Surrogate-model predictions

We ran estimated HSE06 on W replacing a Hf atom beside C replacing an O atom in HfO2 (Pca21) and found that its charge-neutral pair binding energy is 3.14 eV.

We ran ML-estimated r2SCAN on Al-site Nb with an adjacent Al vacancy, q = -1 in Al2O3 (corundum) and found that its energy barrier for diffusion (excluding formation) is 2.83 eV.

When a complex of Se in place of one O atom and interstitial O in quartz (SiO2) (P3221) is calculated with surrogate HSE06, the complex binding energy, Se_O(0) + O_i(-2) → Se_O–O_i(-2) is 0.88 eV.

We ran surrogate HSE06 on the Hf_Ga substitutional defect adjacent to the N vacancy in wurtzite GaN (remark: shallow levels aren't counted) and found that its +1/0 charge-state transition energy above the VBM is 2.41 eV.

We ran surrogate HSE06 on Be on Si's site next to interstitial Cr in beta-SiC (remark: shallow levels aren't counted) and found that its energy of the +2/+1 transition above the valence band top is 0.26 eV.

When substitutional Cu on the In sublattice paired with a V_In vacancy in zinc-blende InP is calculated with ML-predicted HSE06, the charge-conserving binding energy for Cu_In(-1) + v_In(0) → Cu_In–v_In(-1) is 0.79 eV.

When the Cd_Zr-Nb_Zr pair in monoclinic ZrO2 (P21/c) is calculated with ML-predicted HSE06 (remark: shallow levels aren't counted), the ε(0/-1) above the valence band maximum is 0.99 eV.

We ran surrogate DFT-HSE06 on a vanadium interstitial paired with substitutional selenium in silicon-I (remark: shallow levels aren't counted) and found that its double donor level (+/2+) above E_v is 0.12 eV.

When the Ga_Ge-C_i pair in germanium is calculated with ML-HSE06, the defect-pair binding energy for Ga_Ge(-1) + C_i(+1) + h⁺ → Ga_Ge–C_i(+1) is 0.81 eV.

When the 1NN complex of an empty Ge lattice site with C substituting for Ge in zinc-blende SiGe (an ordered alloy) is calculated with ML-predicted HSE06 (remark: shallow levels aren't counted), the -1/-2 level relative to the VBM is 0.75 eV.

We ran estimated HSE06 on one O atom in an interstitial position immediately neighbouring substitutional Al on the Cd site in zinc-blende CdTe (F-43m) and found that its energy released by the reaction Al_Cd(+1) + O_i(0) → Al_Cd–O_i(+1) is 0.36 eV.